Surrogate-model predictions

monoclinic HfO2, potassium substituting for hafnium paired with a lutetium atom occupying a hafnium site
functional: ML-estimated HSE06
remark: shallow levels aren't counted
0/-1 charge-state transition energy above the VBM: 1.16 eV